A fitted model's guesses for real and hypothetical materials:

Crystal  Functional  Remark  Work of separation [J/m2]
two-layer Sb2Se2S  ML-r2SCAN+rVV10  this method failed a lab check  0.297
two-layer Sb2Se2Te  ML-r2SCAN+rVV10  this method failed a lab check  0.310
two-layer ZnSeS3  ML-r2SCAN+rVV10  this method failed a lab check  0.306
two-layer NbFeTe2  ML-r2SCAN+rVV10  this method failed a lab check  0.356
two-layer CuSe2Cl  ML-r2SCAN+rVV10  this method failed a lab check  0.284
two-layer FeI2  ML-r2SCAN+rVV10  this method failed a lab check  0.216
two-layer IrSe2  ML-r2SCAN+rVV10  this method failed a lab check  0.612
two-layer Ti2AsSe2  ML-r2SCAN+rVV10  this method failed a lab check  0.373